Predictions of a model fitted to DFT (not first-principles results).

Calculations on the interface of Zn<sub>0.0625</sub>Cd<sub>0.9375</sub>S<sub>0.0625</sub>Se<sub>0.9375</sub> with Zn<sub>x</sub>Mg<sub>1−x</sub>Te (x = 0.9375), pseudomorphic on InP(110) with ML-HSE06 + spin-orbit coupling (remark: this method failed a lab check) yield a valence band offset (Zn<sub>0.0625</sub>Cd<sub>0.9375</sub>S<sub>0.0625</sub>Se<sub>0.9375</sub> relative to Zn<sub>0.9375</sub>Mg<sub>0.0625</sub>Te) of -0.87 eV.
Calculations on FeO(AuO4) (C2/c) with ML-DFT-HSE06 yield an estimated energy gap of 1.21 eV.